Rough figures, taken from calculations and perturbed at random

crystalline InGaZnO4, with Ga and Zn ordered in rows, V_Zn-V_Zn pair | approximate HSE06 (remark: v_Zn–v_Zn(-4) may not be converged; v_Zn–v_Zn can rearrange into a lower defect) | transition level below conduction band (-3/-4) 0.64 eV
α-Al2O3, nearest-neighbor pair of a C_O substitution and C replacing an O atom | approximate HSE06 (remark: C_O–C_O(+6) may not be converged; C_O–C_O(+4) may not be converged; the host may rearrange around C_O–C_O(+4); a level of C_O–C_O may be missing) | +6/+4 transition level relative to the CBM (downward) 7.02 eV
wurtzite GaN, Zn_Ga-V_Ga pair | approximate HSE06 (remark: Zn_Ga–v_Ga(+1) can rearrange into a lower defect; the host may rearrange around Zn_Ga–v_Ga(+1); Zn_Ga–v_Ga(0) can rearrange into a lower defect; the host may rearrange around Zn_Ga–v_Ga(0); Zn_Ga–v_Ga can rearrange into a lower defect) | depth of the +1/0 level below the CBM 2.35 eV
HfZrO4 (space group Pc), vacancy on the O sublattice immediately neighbouring a vacant O site, an ordered alloy | approximate HSE06 | +1/0 thermodynamic level below the CBM 1.45 eV